Surrogate-model predictions

ML-estimated HSE06 predicts that a complex of aluminum substituting for zirconium and lutetium on the zirconium site in HfZrO4 (space group Pc) (an ordered alloy) (remark: shallow levels aren't counted) has a thermodynamic charge transition level (0/-2) from the valence band of 1.45 eV.
ML-estimated HSE06 predicts that the Al_Hf-Be_Hf pair in polar orthorhombic HfO2 (remark: shallow levels aren't counted) has a transition level for +1/0 relative to the VBM of 0.84 eV.
surrogate HSE06 gives a complex of an extra Fe atom between lattice sites and Cu on the Ga sublattice at nearest-neighbour separation in wurtzite GaN (remark: shallow levels aren't counted) a 0/-1 level relative to the VBM of 2.13 eV.
surrogate HSE06 gives Hf on Si's site next to Nb on Si's site in alpha-quartz SiO2 (space group P3221) (remark: shallow levels aren't counted) a location of ε(+1/0) above the valence band edge of 4.46 eV.
ML-HSE06 gives Ge in place of one Ga atom beside C substituting for Ga in β-Ga2O3 (remark: shallow levels aren't counted) a ε(+3/+2) above the valence band maximum of 0.09 eV.
estimated HSE06 gives an interstitial C atom adjacent to the Mn-on-Al substitution in theta-Al2O3 (remark: shallow levels aren't counted) an energy of the 0/-1 transition above the valence band top of 4.03 eV.
ML-predicted HSE06 gives Li at a site normally held by B and Li at an interstitial site side by side in bulk hexagonal BN (remark: shallow levels aren't counted) a ε(+1/0) referenced to the valence band edge of 0.76 eV.
ML-predicted HSE06 predicts that Na replacing a Zr atom paired with W replacing a Zr atom in ZrSiO4 (space group I41/amd) (remark: shallow levels aren't counted) has a transition level above valence band (+2/+1) of 0.2 eV.
estimated HSE06 predicts that a nearest-neighbor pair of an oxygen interstitial and a tantalum atom occupying a germanium site in rutile GeO2 (remark: shallow levels aren't counted) has a transition level above valence band (+1/-1) of 2.4 eV.
estimated DFT-HSE06 gives interstitial Si next to interstitial vanadium (V, which isn't a vacancy) in diamond cubic Si (space group Fd-3m) (remark: shallow levels aren't counted) a charge-state transition level (0/-1) referenced to the VBM of 1.1 eV.
ML-estimated HSE06 predicts that a nearest-neighbor pair of cadmium substituting for lanthanum and aluminum on the lanthanum site in hexagonal La2O3 (space group P-3m1) (remark: shallow levels aren't counted) has a transition level above valence band (+1/0) of 0.83 eV.
ML-estimated HSE06 gives the Al_C-Fe_i complex in cubic diamond (C) (remark: shallow levels aren't counted) a +1/0 level, VBM-referenced of 2.08 eV.